Estimated by a model fitted to DFT

Task: estimate the ML-estimated HSE06 result for Br_O–Nb_Hf in monoclinic HfO2 (space group P21/c).
Answer: binding energy (positive if they attract) (Br_O(+1) + Nb_Hf(+1) → Br_O–Nb_Hf(+2)) -0.08 eV

Q: What does ML-HSE06 give for Be_Hf–Re_Hf in ZrHfO4 (space group Pc) (ordered alloy) (remark: shallow levels aren't counted)?
A: The transition level above valence band (-2/-3) is 4.82 eV.

Task: estimate the estimated HSE06 result for a vacancy of Si next to interstitial K in diamond cubic Si (space group Fd-3m).
Answer: binding energy (positive if they attract) (between neutral defects) 1.65 eV

Task: estimate the estimated HSE06 result for Li_Si–Zr_Si in beta-Si3N4.
Answer: binding energy (positive if they attract) (between neutral defects) 0.67 eV

Task: estimate the ML-estimated r2SCAN result for diffusion of the Ti_Ga-V_Ga complex in zincblende GaSb (space group F-43m) (4- charge state).
Answer: migration barrier 1.94 eV

Q: What does estimated HSE06 give for Be_Al–Sn_Al in wurtzite AlN (remark: shallow levels aren't counted)?
A: The transition level below conduction band (0/-2) is 0.64 eV.

Task: estimate the ML-estimated HSE06 result for diffusion of the Si_Zr-V_Zr complex in tetragonal ZrO2 (space group P42/nmc) (4- charge state).
Answer: migration barrier 3.58 eV

Task: estimate the ML-predicted HSE06 result for interstitial vanadium diffusion in bulk 2H-MoS2 (space group P63/mmc) (1+ charge state).
Answer: migration barrier 1.12 eV

Task: estimate the estimated HSE06 result for Ag_C–Ti_Si in 4H-SiC.
Answer: binding energy (positive if they attract) (Ag_C(-3) + Ti_Si(0) → Ag_C–Ti_Si(-3)) 0.83 eV

Task: estimate the ML-estimated HSE06 result for C_i–O_i in C (space group Fd-3m) (remark: shallow levels aren't counted).
Answer: transition level above valence band (0/-1) 3.89 eV

Task: estimate the ML-predicted HSE06 result for interstitial vanadium diffusion in garnet Al5Y3O12 (space group Ia-3d) (2+ charge state).
Answer: migration barrier 1.14 eV

Q: What does estimated HSE06 give for As_Ge–Co_i in diamond-cubic Ge?
A: The binding energy (positive if they attract) (As_Ge(+1) + Co_i(+1) + e⁻ → As_Ge–Co_i(+1)) is -0.22 eV.

Q: What does ML-HSE06 give for Ga_Zn–Ta_Zn in wurtzite ZnO (space group P63mc)?
A: The binding energy (positive if they attract) (Ga_Zn(+1) + Ta_Zn(+3) → Ga_Zn–Ta_Zn(+4)) is -1.26 eV.

Task: estimate the estimated HSE06 result for Pd migration by the interstitial mechanism in LaAlO3 (space group R-3c) (rhombohedral, charge +2).
Answer: migration barrier 2.24 eV

Q: What does surrogate HSE06 give for F_S–K_W in 2H-WS2 (space group P63/mmc)?
A: The binding energy (positive if they attract) (between neutral defects) is 2.84 eV.

Q: What does ML-predicted HSE06 give for V_Sn–Mn_i in rutile SnO2 (space group P42/mnm) (remark: shallow levels aren't counted)?
A: The transition level above valence band (+2/+1) is 0.87 eV.

Task: estimate the ML-predicted r2SCAN result for C_i diffusion in α-quartz SiO2 (space group P3221) (2- charge state).
Answer: migration barrier 2.04 eV

Q: What does ML-HSE06 give for Ga_O–Mo_In in c-In2O3 (remark: shallow levels aren't counted)?
A: The transition level above valence band (+8/+6) is 0.69 eV.

Q: What does ML-estimated HSE06 give for As on Ga's site next to interstitial F in zinc-blende GaAs (space group F-43m) (remark: shallow levels aren't counted)?
A: The transition level above valence band (0/-1) is 0.99 eV.

Task: estimate the surrogate r2SCAN result for Fe_i diffusion in θ-Al2O3 (space group C2/m) (neutral charge state).
Answer: migration barrier 0.18 eV

Task: estimate the estimated HSE06 result for Ge_Ga–Sr_Ga in monoclinic Ga2O3.
Answer: binding energy (positive if they attract) (between neutral defects) 3.79 eV

Task: estimate the ML-estimated HSE06 result for P_Si–S_N in Si2N2O (space group Cmc21).
Answer: binding energy (positive if they attract) (P_Si(+1) + S_N(+1) → P_Si–S_N(+2)) -0.94 eV

Task: estimate the ML-HSE06 result for Fe on In's site next to Te on P's site in zinc-blende InP (space group F-43m).
Answer: binding energy (positive if they attract) (Fe_In(-1) + Te_P(+1) → Fe_In–Te_P(0)) 0.63 eV

Task: estimate the ML-HSE06 result for Ca_Ga–S_O in ZnGaInO4 (space group P2/m) (ordered alloy).
Answer: binding energy (positive if they attract) (Ca_Ga(0) + S_O(+4) → Ca_Ga–S_O(+4)) 2.03 eV